- cubic Cr4TaTi [F-43m]: ML-DFT-r2SCAN B_0 240 GPa
- Ca3Ag4Si3 [P21/c]: ML-DFT-r2SCAN E_f -0.35 eV atom⁻¹
- tetragonal Al6NiPt3Sr [P4/mmm]: ML-DFT-r2SCAN plasma frequency ω_p 5.26 eV
- V3Sn on BAs(110): ML-DFT-r2SCAN interface energy per unit area 0.89 J m-2
- Rb2O3F [Pmn21]: ML-r²SCAN+U estimated band gap 0.93 eV
- tetragonal CuI5PdRb2(1 0 1) surface [P4/mmm]: ML-DFT-r2SCAN VBM depth below vacuum 4.94 eV
- (Al2O3)0.581(ZrO2)0.387(Ga2O3)0.032 glass: ML-r²SCAN with HSE06's shift (remark: a learned potential made the glass; this method failed a lab check) estimated Tauc bandgap E_g 5.54 eV
- Ge35Te11Se54 glass: ML-r²SCAN+rVV10 (remark: a learned potential made the glass) dens. 4.46 g/cc
- Cmcm HfGe2(010) on Fm-3m BaF2(111), fit 3: ML-r²SCAN+rVV10 with HSE06 band edges (remark: this method failed a lab check) Φ_Bn 1.89 eV
- orthorhombic Ca23O32PdZr4(1 3 1) surface [Cmmm]: ML-DFT-r2SCAN γ_surf 0.89 J m-2
- orthorhombic BBa2FN2 [Pnma]: ML-DFT-r2SCAN E_f -1.98 eV atom⁻¹
- Si0.8Ta0.2O1.326N0.516 glass: ML-DFT-HSE06 (remark: a learned potential made the glass) estimated electronic gap counting tail states 3.40 eV